Machine-learning estimates, not calculations

cubic lutetium titanate (110) deposited on rhombohedral barium titanate (11-20)
functional: ML-predicted r2SCAN+rVV10
ideal work of separation: 1.2 J/m²

rhombohedral Bi2GeTe4(0001) deposited on rhombohedral MgAl2Se4(0001)
functional: ML-predicted r2SCAN+rVV10
ideal work of separation: 0.2 J/m²

tetragonal Ta2Ni(110) deposited on cubic silver(111)
functional: ML-predicted r2SCAN+rVV10
ideal work of separation: 3.4 J/m²

cubic iron(100) deposited on tetragonal PdHg(110)
functional: ML-predicted r2SCAN+rVV10
ideal work of separation: 2.5 J/m²

Cmcm ZrSi2(010) on Pnma PtGe(011)
functional: ML-predicted r2SCAN+rVV10
ideal work of separation: 2.8 J/m²

tetragonal molybdenum disilicide (110) deposited on cubic hafnium nitride (100)
functional: ML-predicted r2SCAN+rVV10
ideal work of separation: 2.6 J/m²

tetragonal V3B2(201) deposited on cubic rhodium(100)
functional: ML-predicted r2SCAN+rVV10
ideal work of separation: 5.9 J/m²

I4/mmm WSi2(001) on I4/mcm V5Si3(100)
functional: ML-predicted r2SCAN+rVV10
ideal work of separation: 4.9 J/m²

tetragonal dihafnium silicide (001) deposited on tetragonal Ca4Sb2O(001)
functional: ML-predicted r2SCAN+rVV10
remark: this method failed a lab check: work of separation
ideal work of separation: 1.6 J/m²

cubic NdZn(110) deposited on orthorhombic tetraindium tritelluride (010)
functional: ML-predicted r2SCAN+rVV10
remark: this method failed a lab check: work of separation
ideal work of separation: 1.1 J/m²

Fm-3m La(100) on Pnma Ni2Ge(001)
functional: ML-predicted r2SCAN+rVV10
ideal work of separation: 3.5 J/m²

cubic gold(110) deposited on monoclinic tantalum triselenide (10-2)
functional: ML-predicted r2SCAN+rVV10
ideal work of separation: 0.9 J/m²

scandium(0001) on beryllium oxide (10−10)
functional: ML-predicted r2SCAN+rVV10
remark: this method failed a lab check: a work of adhesion's change between two substrates
ideal work of separation: 1 J/m²

hexagonal samarium(0001) deposited on tetragonal Cu2CdGeTe4(001)
functional: ML-predicted r2SCAN+rVV10
remark: this method failed a lab check: work of separation
ideal work of separation: 2 J/m²

orthorhombic Pd3S(110) deposited on cubic silicon(110)
functional: ML-predicted r2SCAN+rVV10
remark: this method failed a lab check: work of separation
ideal work of separation: 3.1 J/m²

tetragonal TaRu(101) deposited on cubic gallium nitride (110)
functional: ML-predicted r2SCAN+rVV10
remark: this method failed a lab check: work of separation
ideal work of separation: 4.7 J/m²

cubic cobalt disilicide (111) deposited on tetragonal Mn2Au(103)
functional: ML-predicted r2SCAN+rVV10
ideal work of separation: 2.8 J/m²

orthorhombic ditungsten carbide (111) deposited on orthorhombic CaAg(111)
functional: ML-predicted r2SCAN+rVV10
ideal work of separation: 2.5 J/m²

Pb(001) on VSi-ended V3Si(001) (A15 structure)
functional: ML-predicted r2SCAN+rVV10
remark: this method has passed no lab check, and failed one on pairs that react
ideal work of separation: 2 J/m²

Fd-3m ZnAl2O4(110) on Fm-3m PbS(110)
functional: ML-predicted r2SCAN+rVV10
ideal work of separation: 0.9 J/m²

tetragonal tungsten disilicide (101) deposited on cubic trivanadium silicide (111)
functional: ML-predicted r2SCAN+rVV10
ideal work of separation: 4.3 J/m²

cubic silver iodide (100) deposited on cubic potassium chloride (110)
functional: ML-predicted r2SCAN+rVV10
ideal work of separation: 0.3 J/m²

orthorhombic silver(III) oxide (110) deposited on monoclinic bismuth oxide (10-1)
functional: ML-predicted r2SCAN+rVV10
ideal work of separation: 1.2 J/m²

hexagonal silver cobalt oxide (0001) deposited on monoclinic AlGa3N4(010) [wurtzite (11-20)]
functional: ML-predicted r2SCAN+rVV10
ideal work of separation: 2 J/m²